Surrogate-model predictions for known or invented materials

ML-DFT (r2SCAN) run on a-Au50B36P14 (remark: a learned potential made the glass) finished: E_form = 0.05 eV/atom
ML-r²SCAN+rVV10 run on a-In2O3-P2O5-GeO2-SnO2 (molar ratio 37.2:28.1:18.2:16.5) (remark: a learned potential made the glass) finished: E_form = -2.07 eV/atom
ML-r²SCAN+rVV10 run on amorphous Si81C19 at 2.266 g/cm³ (remark: a learned potential made the glass) finished: E_form = 0.31 eV/atom
ML-r²SCAN+rVV10 run on amorphous Si94B6 at 2.267 g/cm³ (remark: a learned potential made the glass) finished: E_form = 0.30 eV/atom
ML-r²SCAN+rVV10 run on amorphous W74La11Zn10Si5 oxide (remark: a learned potential made the glass) finished: E_form = -2.40 eV/atom
ML-r²SCAN+rVV10 run on amorphous Sn70Nb14Ga8Zn8 oxide (remark: a learned potential made the glass) finished: E_form = -1.92 eV/atom
ML-r²SCAN+rVV10 run on a-SiO2-MgO-GeO2 (molar ratio 84:12:4) (remark: a learned potential made the glass) finished: E_form = -2.90 eV/atom
ML-r²SCAN+rVV10 run on a-ZrO2-MgO-GeO2 (molar ratio 44:35:21) (remark: a learned potential made the glass) finished: E_form = -3.03 eV/atom
ML-r²SCAN+rVV10 run on a-Se59In24Al17 (remark: a learned potential made the glass) finished: E_form = -0.72 eV/atom
ML-r²SCAN+rVV10 run on a-B12N66Si22 (ρ = 2.854 g/cm³) (remark: a learned potential made the glass) finished: E_form = -0.99 eV/atom
ML-r²SCAN+rVV10 run on a-Si0.55Ge0.35Ti0.1O1.66N0.23 (remark: a learned potential made the glass) finished: E_form = -2.33 eV/atom
ML-r²SCAN+rVV10 run on a-Hf0.81Si0.13Y0.06O0.79N0.79 (remark: a learned potential made the glass) finished: E_form = -2.61 eV/atom
ML-r²SCAN+rVV10 run on a-Zr0.65Hf0.35O1.85N0.1 (remark: a learned potential made the glass) finished: E_form = -3.57 eV/atom
ML-r²SCAN+rVV10 run on a-TeO2-PbO (molar ratio 74:26) (remark: a learned potential made the glass) finished: E_form = -1.15 eV/atom
ML-r²SCAN+rVV10 run on a-Si0.52Al0.48O0.72N0.69 (remark: a learned potential made the glass) finished: E_form = -2.09 eV/atom
ML-r²SCAN+rVV10 run on a-GeO2-Bi2O3-SiO2 (molar ratio 68.7:22.7:8.6) (remark: a learned potential made the glass) finished: E_form = -1.68 eV/atom